A fitted model's guesses.

K14Na2Sr9Zn14MoO34 (P21/c), Li on Zn's site, in the growth that favours it most by ML-r2SCAN with HSE06 band edges (remark: further charges may be stable) → ΔHf (EF = E_VBM + Eg/2) 0.12 eV
SrLa2PtO5 (P4/mbm) by ML-HSE06 hybrid DFT → optical permittivity ε_opt 4.79
BaIn3W8 (Pmma) by ML-r2SCAN meta-GGA → predicted bandgap 0.00 eV
Sr₆La₂Si₄O₁₇ (C2/c, #15), neutral oxygen monovacancy, μ_O at the O-rich limit by ML-r2SCAN meta-GGA → defect formation energy 6.02 eV
scandium manganese oxide (Sc₆MnO₁₂) (R3̄, #148), (314̄2) facet by ML-r2SCAN meta-GGA → surface energy γ 1.01 J/m^2
Al₀.₈₁₂₅In₀.₁₈₇₅Sb/Al₀.₆₈₇₅In₀.₃₁₂₅Sb heterostructure on a (001) GaSb substrate by ML-HSE06+SOC (remark: this method failed a lab check) → VBM of In₀.₁₈₇₅Al₀.₈₁₂₅Sb relative to In₀.₃₁₂₅Al₀.₆₈₇₅Sb -0.09 eV
potassium lithium strontium hydride (KLiSrH₄) (Cmcm, #63) by ML-r2SCAN meta-GGA → hole effective mass mh* 1.24 m0
WAl on an a-Al₂O₃ substrate by ML-r2SCAN meta-GGA (remark: a learned potential made the glass) → rigid work of separation 1.72 J/m^2
magnesium beryllium nitride (MgBe₅N₄) (R3m, #160) by ML-r2SCAN meta-GGA → incompressibility 197 GPa
glassy Al₁₆Ge₁₅Te₃₆Se₃₃ by an ML model of a learned potential → ρ 4.64 g/cc
aluminum tin oxide (Al₂SnO₅) (Cm, #8), (110) facet by ML-r2SCAN meta-GGA → surface energy γ 1.25 J/m^2
Ga₂AsP (001)/YRh₅ interface by ML-r2SCAN meta-GGA → interfacial energy γ -0.97 J/m^2
R32 Ni3S2(01-12) on P3121 BaZnO2(0001) by ML-r2SCAN+rVV10 with HSE06 band edges (remark: this method failed a lab check) → electron injection barrier 1.57 eV
Ti2Pd6Pt (C2/m) by ML-r2SCAN meta-GGA → heat of formation -0.60 eV atom⁻¹
Pb₀.₅Ba₀.₅TiO₃/CaSnO₃ heterostructure on a (001) BaTiO₃ substrate by an ML model of a dielectric-dependent hybrid+SOC (remark: this method failed a lab check) → CBM of CaSnO₃ relative to Ba₀.₅Pb₀.₅TiO₃ 0.59 eV
BaTe (100) (Fm3̄m) with a BaF₂ (110) (Fm3̄m) overlayer by ML-r2SCAN+rVV10 (remark: this method failed a lab check) → ideal work of separation (W_sep) 0.45 J/m^2